{"formula": "Ba2H3F", "sg": "P-3m1", "xc": "ML-r²SCAN", "strongest IR peak position [cm-1]": 409}
{"formula": "GaSb2Se", "sg": "Pmmm", "xc": "ML-r²SCAN", "binding energy per atom relative to free atoms (SOC included) [eV per atom]": 2.74}
{"formula": "ScRh3In2", "sg": "P-3m1", "xc": "ML-r²SCAN", "R at λ = 550 nm [%]": 46.7}
{"formula": "Ba2MgScV3Zn2", "sg": "P4/nmm", "xc": "ML-r2SCAN+rVV10", "largest spin magnetic moment in an atom-centered sphere [μB]": 1.71}
{"formula": "BiGaAl2S6", "sg": "C2/c", "case": "at 300 K", "xc": "ML-r2SCAN+rVV10", "lattice contribution to the thermal diffusivity [mm²/s]": 0.84}
{"formula": "Ca4As2Se", "sg": "R-3m", "xc": "ML-r2SCAN shifted to the HSE06 gap", "photon energy at which the direct absorption coefficient reaches 1 μm⁻¹ [eV]": 2.30}
{"formula": "Ta3Ga2", "sg": "P4/mbm", "xc": "ML-r²SCAN", "imaginary part of the dielectric function at 633 nm": 18.6}
{"formula": "CuBe3O4", "sg": "P-62c", "xc": "ML-r²SCAN", "electron polaron mass [mₑ]": 5.3}
{"formula": "trigonal IrGe4(10-10) with a monoclinic HfTe3(001) overlayer", "xc": "ML-r2SCAN+rVV10", "shortest interatomic distance across the interface [Å]": 2.66}
{"formula": "RbBa9Tb3", "sg": "P63/mmc", "xc": "ML-r²SCAN", "lowest volume plasmon energy Ep [eV]": 6.7}
{"formula": "MgZn2Ni2Au2", "sg": "C2/m", "xc": "ML-r²SCAN", "wavelength of the dip in R(λ) [nm]": 525}
{"formula": "Na2KInCl6", "sg": "R3", "xc": "ML-r²SCAN", "r2SCAN Eg w/o SOC [eV]": 4.53}
{"formula": "NaReSiO6", "sg": "P6_3/mmc", "xc": "ML-r2SCAN+U", "ΘD [K]": 398}
{"formula": "ScVO4", "sg": "I41/a", "case": "interstitial O, in the growth that favours it most", "xc": "ML-r2SCAN with HSE06 band edges", "remark": "further charges may be stable", "defect formation energy ΔHD,q (q = +2, EF = EV) [eV]": 1.25}
{"formula": "Y11Ga4Te3As2", "sg": "P-4m2", "xc": "ML-r2SCAN+rVV10", "C44 [GPa]": 41.0}
{"formula": "CrTa4S8", "sg": "P6_3/mmc", "xc": "ML-r²SCAN", "lightness in the CIE L*a*b* color space": 63.9}